Output of a DFT surrogate for real and hypothetical materials

When Bi as a dilute alloying solute in fcc Pd is calculated with ML-r²SCAN, the E_sol relative to the pure solute element is -1.0 eV.